compound  functional  electron barrier [eV]
K(110) on LaOCl(001) (matlockite structure)  ML-r²SCAN+rVV10 with HSE06 band edges  0.3
Bi(0001) on MgAl2O4(001) (spinel structure)  ML-r²SCAN+rVV10 with HSE06 band edges  3.5